Surrogate-model predictions

Te on Si's site next to vanadium (V, which isn't a vacancy) on Si's site in 4H-SiC [P63mc] was studied in ML-hybrid DFT (HSE06) (remark: shallow levels aren't counted), where its transition level above valence band (+3/+2) equals 0.17 eV.
Within ML-predicted hybrid DFT (HSE06), a nitrogen–cadmium defect pair (N_O–Cd_Si) in sinoite (N2OSi2) (remark: shallow levels aren't counted) is found to have a transition level above valence band (-2/-3) of 4 eV.